Learned estimates of DFT results for known or invented materials (not first-principles results).

SiSb [C2/m, #12] by ML-r2SCAN meta-GGA -> arithmetic mean of the phonon frequencies 213 cm⁻¹
CoAg₂ [Cmce, #64] by ML-r2SCAN meta-GGA -> arithmetic mean of the phonon frequencies 131 cm⁻¹